1. triclinic Si15H15F2PO3 in #2: ML-r2SCAN+rVV10 electron effective mass 2.22 electron masses